ML-DFT-r2SCAN predicts that the (101) surface of KY(TeO3)2 in Pnma has an ionization energy of 5.25 eV.
ML-DFT-r2SCAN predicts that the (201) surface of SrY2F8 in C2/m has an ionization energy of 8.91 eV.
ML-DFT (LDA) predicts that the (10-14) surface of RaZrN2 in R-3m has an ionization energy of 2.44 eV.
ML-DFT-r2SCAN predicts that the (10-1) surface of VTa2As3O12 in P-1 has an ionization energy of 5.89 eV.
ML-r2SCAN+U+rVV10 predicts that the (10-1) surface of K2Fe3O6 in C2/m has an ionization energy of 4.12 eV.
ML-r2SCAN+rVV10 predicts that the (10-2) surface of CsHfThAgP2S9 in P-1 has an ionization energy of 5.46 eV.
ML-DFT-r2SCAN predicts that the (001) surface of tetragonal LaBiOS2 has an ionization energy of 5.30 eV.
ML-r2SCAN+rVV10 predicts that the (0001) surface of RbAu3Se2 in P-3m1 has an ionization energy of 4.02 eV.
ML-DFT-r2SCAN predicts that the (010) surface of Li2MoO4 in Pnma has an ionization energy of 7.67 eV.
ML-DFT-r2SCAN predicts that the (110) surface of LiScGe2O6 in C2/c has an ionization energy of 7.72 eV.
ML-DFT-r2SCAN predicts that the (100) surface of FrRh(SO4)2 in P-1 has an ionization energy of 6.23 eV.
ML-r2SCAN+rVV10 gives the (100) surface of ordered TlSbTe0.5Se0.5S in P-1 an ionization energy of 4.86 eV.
ML-r2SCAN+rVV10 predicts that the (10-14) surface of LiCuTe in R-3m has an ionization energy of 4.04 eV.
ML-r2SCAN+rVV10 gives the (010) surface of Hf5Tl5Ag9Hg6S12O8 in P21/c an ionization energy of 4.86 eV.
ML-r2SCAN+rVV10 gives the (001) surface of scheelite-type LaAsO4 an ionization energy of 7.22 eV.
ML-r2SCAN+rVV10 predicts that the (10-1) surface of Ba2LaRhO5 in P21 has an ionization energy of 2.63 eV.
ML-r2SCAN+rVV10 predicts that the (110) surface of SrClF in Cmc21 has an ionization energy of 7.22 eV.
ML-r2SCAN+rVV10 predicts that the (001) surface of Ca4(P2S6)3 in C2 has an ionization energy of 6.54 eV.
ML-DFT-r2SCAN predicts that the (100) surface of Li3GaGeO5 in Pna21 has an ionization energy of 6.26 eV.
ML-DFT-r2SCAN predicts that the (01-18) surface of BaMgZr2N4 in R-3m has an ionization energy of 3.05 eV.
ML-DFT-r2SCAN gives the (20-1) surface of C11H16ClN5O2 in Cc an ionization energy of 5.64 eV.
ML-r2SCAN+rVV10 gives the (110) surface of Rb2Au2ZrSe4 in C222 an ionization energy of 4.15 eV.
ML-DFT-r2SCAN gives the (112) surface of InGaO3 in Pnma an ionization energy of 7.01 eV.
ML-DFT-r2SCAN predicts that the (100) surface of RbBi in P21/c has an ionization energy of 2.45 eV.